Estimated by a model fitted to DFT

According to surrogate HSE06, the 1NN complex of Be occupying one Si site with Pd at a site normally held by Si in 4H-SiC (space group P63mc) (remark: shallow levels aren't counted) has a thermodynamic charge transition level (-1/-2) from the valence band of 1.37 eV.